Properties predicted by machine learning for materials that may not exist

GaMn3C6N5(001) surface in P21/m, No. 11 by ML-r2SCAN meta-GGA => E_ads of COOH (r2SCAN) -0.4 eV
MoCuP(111) surface in F-43m, No. 216 by ML-r2SCAN meta-GGA => hydrogen adsorption energy calculated with the r²SCAN functional -0.6 eV
ZrTa63N64 in Fm-3m, (111) surface by ML-RPBE => RPBE ΔE_ads(*O) -1.4 eV
Rh2MnSi in I4/mmm, (112) surface by ML-BEEF-vdW, on RPBE's structures => ΔE_CO* (BEEF-vdW) -1.4 eV